Machine-learning estimates, not calculations

estimated r2SCAN+rVV10 run on hexagonal Tc (101̄0)/tetragonal Ba₄As₂O (110) (remark: this method failed a lab check: work of separation) finished: work of separation = 1.53 J/m2
estimated r2SCAN+rVV10 run on hexagonal Mo₂GaC (0001)/tetragonal Mo₃B₂ (100) finished: work of separation = 5.43 J/m2
estimated r2SCAN+rVV10 run on Al3Sc(111) on CaCO3(10−14) (calcite structure) (remark: this method failed a lab check: a work of adhesion's change between two substrates) finished: work of separation = 0.71 J/m2
estimated r2SCAN+rVV10 run on C15 YNi₂ (100)/hexagonal Pt₂B (0001) finished: work of separation = 3.96 J/m2
estimated r2SCAN+rVV10 run on Cmcm Pd3S(111) on R-3m PdCoO2(01-12) finished: work of separation = 1.89 J/m2
estimated r2SCAN+rVV10 run on rhombohedral SrSn₂As₂ (0001)/cubic SrTl (111) finished: work of separation = 0.98 J/m2
estimated r2SCAN+rVV10 run on Pm-3m NiAl(110) on P2/c GdTaO4(010) (remark: this method failed a lab check: work of separation) finished: work of separation = 0.92 J/m2
estimated r2SCAN+rVV10 run on monoclinic NbSb₂ (201̄)/hexagonal V₂AlC (0001) finished: work of separation = 3.41 J/m2
estimated r2SCAN+rVV10 run on Cmcm CrB(111) on F-43m AlAs(110) (remark: this method failed a lab check: work of separation) finished: work of separation = 1.78 J/m2
estimated r2SCAN+rVV10 run on columbite CaNb₂O₆ (100)/spinel Mg₂GeO₄ (111) finished: work of separation = 2.42 J/m2
estimated r2SCAN+rVV10 run on tetragonal Ga₂Te₅ (121)/tetragonal Tb₂O₂Te (103) finished: work of separation = 0.65 J/m2
estimated r2SCAN+rVV10 run on Pm-3m K3OI(100) on I4/mcm Ba3SiO5(001) finished: work of separation = 1.01 J/m2
estimated r2SCAN+rVV10 run on Pm-3m ThTe(110) on Fm-3m Au(111) finished: work of separation = 2.25 J/m2
estimated r2SCAN+rVV10 run on cubic ZrMo₂ (110)/orthorhombic YAlO₃ (100) (remark: this method failed a lab check: work of separation) finished: work of separation = 2.3 J/m2
estimated r2SCAN+rVV10 run on orthorhombic MoP₂ (010)/cubic Fe (110) finished: work of separation = 3.35 J/m2
estimated r2SCAN+rVV10 run on fcc Pt (111)/tetragonal Hf₃Si₂ (110) finished: work of separation = 6.32 J/m2